Estimates, from a fitted model

For each compound: ML-estimated volume per atom [Å³]; ML-estimated bulk modulus [GPa]; ML-estimated thermal conductivity κ [W/(m K)]
Mg10O18Rb4Si3 12.9 91 2.31
Ca$_{2}$NI 23 58 2.74
InSeBr 30 19.9 1.58
K$_{2}$EuGeO$_{4}$ 17.2 54 2.27
LiBeGaN$_{2}$ 9.2 134 12.9
K$_{2}$Sc$_{4}$Ag$_{4}$S$_{9}$ 21 61 1.18
YVMo$_{2}$O$_{8}$ 12.6 97 2.86
SiH$_{6}$C$_{3}$ClOF$_{5}$ 12.3 8.2 1.23
BaMn2P2O8 12.8 69 2.28
Gd$_{2}$F$_{3}$ 16.8 69 2.50
Tb$_{3}$Te$_{2}$Li$_{3}$O$_{12}$ 11.9 125 2.43
Ge$_{0.15}$C$_{11.85}$Li$_{20}$Cl$_{8}$N$_{2}$Ni$_{3}$O$_{2}$ 14.8 31.8 2.16
CsHg13 (Fm-3c) 27 25.4 8.5
ScN3 11.8 82 10.5
B$_{2}$Ir (No. 123) 9.1 305 40.7
La3ONTe2 26 56 1.73
Ce$_{3}$Al$_{13}$Ir$_{4}$ 17.6 120 5.4
ScVH5CO4F 9.6 54 1.98
AgInCl₄ 26 18.6 0.58
HoH$_{2}$O$_{2}$F 9.6 88 2.03
La$_{2}$SiHg$_{5}$ 24 65 6.9
InCl$_{3}$ 27 13.4 1.69
Sc$_{3}$Al$_{7}$Fe$_{3}$Si$_{5}$ 15.0 125 4.43
Eu3BMoO9 12.5 117 2.95